Estimates, from a fitted model

# ML-estimated formation enthalpy per atom [eV/atom]; ML-estimated Young's modulus [GPa]; ML-estimated Debye temperature [K]; ML-estimated average atomic volume [Å³]; ML-estimated shear modulus G [GPa]
BaPdCl6 -1.47 28.3 194 26 11
SrO3 -1.64 83 368 13.4 33
ScClO -3.34 71 358 17.9 28
Y3Rh5O12 -2.14 200 474 11.6 77
AgV 0.17 135 311 15.5 50
V3Ru2 -0.29 263 444 13.5 100
Sn2Ag -0.02 44.4 161 24 15
TaCu2 -0.01 213 333 13.6 80
MgH5 -0.02 32.0 497 9.7 13
P6O11 -2.15 35.9 322 14.3 15
MgH2SeO5 -1.51 79 440 10.6 31
Pr2AsO2 -2.92 102 285 19.7 40
Sr0.2Ca0.8O1.33 -2.89 138 489 14.3 55
Si2Au -0.03 129 321 17.7 49
Bi2.94Lu0.06Fe5O12 -1.55 113 357 13.5 43
Sn4Ce -0.48 69 202 27 26